Neural-network predictions (not first-principles results)

ML-r2SCAN meta-GGA run on MgTa9B12Pt8 (I-4) finished: plasma energy = 2.28 eV
ML-r2SCAN meta-GGA run on Ra9As2Se6 (Cmcm, orthorhombic) finished: shear modulus = 15.1 GPa